{"formula": "Li5Er3Lu2Cl20", "sg": "P2/c", "case": "at 300 K", "xc": "ML-r2SCAN+rVV10", "lattice thermal conductivity [W/(m K)]": 0.82}
{"formula": "KSnAs", "sg": "P63mc", "xc": "ML-r2SCAN and r2SCAN+rVV10", "ionic permittivity": 2.37}
{"formula": "trigonal As₂CaHgSn₂", "sg": "P-3m1", "xc": "ML-r2SCAN+rVV10", "resistivity times mean free path along best axis [×10⁻¹⁶ Ω m²]": 30.6}
{"formula": "orthorhombic CoMnO₈Se₂", "sg": "Cmmm", "xc": "ML-r2SCAN+U", "elastic constant (C33) [GPa]": 292}
{"formula": "trigonal CrSe (chromium(II) selenide)", "sg": "P-3m1", "case": "neutral selenium vacancy (V_Se), Se-rich", "xc": "ML-r2SCAN+rVV10", "unrelaxed formation energy [eV]": 3.17}
{"formula": "tetragonal ordered Ba₀.₂Ca₀.₈Te", "sg": "I4/mmm", "xc": "ML-r2SCAN+rVV10", "widest phonon gap [cm-1]": 2}
{"formula": "rhombohedral NbS₈Zr₃", "sg": "R-3m", "xc": "ML-r2SCAN+rVV10", "elastic constant (C33) [GPa]": 34}
{"formula": "cubic As₇ISr₂", "sg": "P2₁3", "xc": "ML-r2SCAN+rVV10 shifted to the HSE06 gap", "refractive index at long wavelengths": 2.91}
{"formula": "SrYMgIn4Ge", "sg": "P3", "xc": "ML-r2SCAN meta-GGA", "reflectance (550 nm) [%]": 64.7}
{"formula": "orthorhombic B₂CuMn", "sg": "Amm2", "xc": "ML-r2SCAN meta-GGA", "spin polarisation at Fermi level [%]": -5}
{"formula": "monoclinic BiP₄PaSr₂", "sg": "P2/m", "xc": "ML-r2SCAN + spin-orbit coupling", "valence spin splitting coefficient α [eV Å]": 0.0000}
{"formula": "hexagonal ErRbS₂", "sg": "P6₃/mmc", "xc": "ML-r2SCAN+rVV10", "hole density of states mass [m_e]": 2.24}